Estimated by a model fitted to DFT

The -2 state of Re on Mg moving with a neighbouring V_Mg in MgO (rock-salt) was studied in ML-HSE06, where its migration barrier equals 2.85 eV.

Within ML-estimated r2SCAN, C_Ti–V_Ti pair in hcp Ti is found to have a migration energy of 1.56 eV.

Within estimated r2SCAN, H in interstitial configuration, q = -1 in SnO2 (space group P42/mnm) (rutile) is found to have a migration energy of 0.72 eV.

Within ML-estimated r2SCAN, mobile interstitial Pd carrying total charge +2 in ZnO (space group P63mc) (wurtzite) is found to have a hopping barrier for long-range diffusion of 0.82 eV.

Within estimated HSE06, W on interstitial sites [0] in α-Al2O3 is found to have a migration barrier of 2.56 eV.

C(i) carrying total charge +2 in Ge (space group Fd-3m) (diamond-cubic) was studied in surrogate HSE06, where its rate-limiting migration barrier equals 0.74 eV.

Within surrogate HSE06, Cr interstitial carrying total charge +2 in GaN (space group P63mc) (wurtzite) is found to have a long-range migration barrier of 1.57 eV.

La_Si bound to a nearest-neighbour Si vacancy in fluorite-type CoSi2 was studied in estimated r2SCAN, where its migration barrier equals 2.64 eV.

Within ML-predicted r2SCAN, In_int(+1) in tetragonal SrTiO3 is found to have an energy barrier for diffusion (excluding formation) of 0.97 eV.

Within ML-predicted HSE06, interstitially diffusing Br in the +1 charge state in zinc-blende GaSb is found to have a kinetic barrier to long-range diffusion of 1.13 eV.

As(O) diffusing via V(O) [-1] in Sc2O3 (space group Ia-3) (bixbyite) was studied in ML-predicted r2SCAN, where its energy barrier for diffusion (excluding formation) equals 3.23 eV.

Within surrogate r2SCAN, the Zn interstitial with charge 0 in monoclinic ZrO2 is found to have a migration barrier of 2.18 eV.

Within estimated HSE06, Cr_int(+1) in TiO2 (space group P42/mnm) (rutile) is found to have an activation energy for migration of 1.27 eV.

Within ML-r2SCAN, W atom at an interstitial site, q = +1 in In0.5Ga0.5As, with In and Ga in alternate (001) planes (the real alloy is mostly random) is found to have an activation energy for migration of 0.81 eV.

Within estimated HSE06, Si in interstitial configuration in charge state 0 in Cu2O (space group Pn-3m) (cuprite) is found to have a migration barrier of 0.71 eV.

Nb on interstitial sites in charge state +2 in InP (space group F-43m) (zinc-blende) was studied in surrogate HSE06, where its diffusion barrier equals 1.59 eV.

Within surrogate r2SCAN, Au on interstitial sites in charge state +1 in wurtzite BeO is found to have a rate-limiting migration barrier of 0.64 eV.

Within estimated HSE06, Ca on the C site paired with a C vacancy [+2] in SiC (4H) is found to have a migration barrier of 4.2 eV.

As migration by the interstitial mechanism in CaF2 (space group Fm-3m) (fluorite-type, charge +1) was studied in ML-HSE06, where its migration barrier equals 1.22 eV.

The In_Ni–V_Ni complex in NiSi (orthorhombic) was studied in surrogate r2SCAN, where its hopping barrier for long-range diffusion equals 2.45 eV.

P migration by the interstitial mechanism in ZnSe (space group F-43m) (zinc-blende, charge 0) was studied in ML-estimated r2SCAN, where its hopping barrier for long-range diffusion equals 0.76 eV.

Within ML-HSE06, vacancy-mediated arsenic diffusion in Si2N2O (space group Cmc21) (orthorhombic, on N's site, paired with a vacancy of N, charge +3) is found to have a migration barrier of 3.84 eV.

Zr(i) in charge state +1 in WS2 (bulk 2H) was studied in ML-HSE06, where its activation energy for migration equals 1.64 eV.

Within ML-estimated HSE06, Pd_int in charge state 0 in SnO (space group P4/nmm) (tetragonal) is found to have an activation energy for migration of 0.65 eV.